A fitted model's guesses for materials that may not exist (not first-principles results).

Crystal, Space group, Method, Remark, Result
MoVNaO₆, "Cm, No. 8", ML-r²SCAN, without LO-TO splitting, top optical phonon 994 cm⁻¹
Y3ScTa12O36, Cm, ML-HSE06, -, predicted band gap 4.76 eV